ML estimates for known or invented materials (not simulated directly)

Task: estimate the ML-r2SCAN with HSE06's shift result for amorphous HfO$_{2}$-Y$_{2}$O$_{3}$-MgO-Sc$_{2}$O$_{3}$ (16.4 mol% MgO, 9.4 mol% Y$_{2}$O$_{3}$ and 7.6 mol% Sc$_{2}$O$_{3}$, balance HfO$_{2}$) (remark: a learned potential made the glass; this method failed a lab check).
Answer: predicted Tauc optical gap 5.53 eV

Q: What does ML-r2SCAN+rVV10 give for amorphous Hf47Zr26Mg19La8 oxide (remark: a learned potential made the glass)?
A: The elastic modulus is 134 GPa.

Task: estimate the ML-r2SCAN with HSE06 band edges result for the VNi$_{2}$/CdS(10-10) contact (remark: this method failed a lab check).
Answer: Schottky barrier Φ$_{n}$ 0.15 eV

Task: estimate the ML-HSE06 hybrid DFT result for SrPaVGeO8 (space group P-1).
Answer: predicted band gap 4.59 eV

Q: What does ML-r2SCAN+rVV10 give for Rb8Ca7U7Mn2Cl47 (space group P-31c)?
A: The predicted band gap is 1.04 eV.

Q: What does ML-r2SCAN+rVV10 give for the (001) surface of LiIn4FeTe2Se6 (space group Pc) (from the bulk band edges)?
A: The ionisation energy is 6.08 eV.

Q: What does ML-r2SCAN meta-GGA give for orthorhombic Ca$_{5}$Hf$_{4}$Ge$_{12}$ (space group Cmmm)?
A: The plasma energy ħω_p is 2.80 eV.

Q: What does ML-r2SCAN+rVV10 give for triclinic N$_{10}$H$_{13}$AgO$_{2}$Zr$_{2}$ (space group P-1)?
A: The predicted band gap is 2.93 eV.